compound  symmetry  case  theory  remark  result
ordered Cs1.5Li0.5CN2  No. 148  -  ML-DFT (r2SCAN)  -  static dielectric constant ε_0 8.1
BeNp6O12  R3  -  ML-r²SCAN, quasi-harmonic to first order  -  direction-averaged linear expansion coefficient α_L(300 K) computed with the r2SCAN functional 7.6 ×10⁻⁶ K⁻¹
ZnGeOS  No. 84  -  ML-DFT (r2SCAN)  without LO-TO splitting  ω_max(Γ) 614 1/cm
CaZn2P2(0001) [P-3m1] on a DyCl3(001) [Cmcm] substrate  -  -  ML-r²SCAN+rVV10 with HSE06 band edges  4f levels left out  VBO (film relative to the substrate) 4.24 eV
Cu2HfGe  No. 63  -  ML-DFT (r2SCAN)  -  ΔH_f -0.33 eV per atom
YLu(PO4)2  No. 119  -  ML-DFT (r2SCAN)  -  static dielectric constant ε_0 8.8
Na2Sr(SO4)2  No. 166  point defect Br(O), defect formation energy minimized over growth conditions  ML-r²SCAN with HSE06 band edges  further charges may be stable  defect formation energy with E_F halfway between the VBM and CBM 2.78 eV
ZnMnTi2O6  R3  -  ML-DFT (r2SCAN)  -  static dielectric constant ε_0 25.5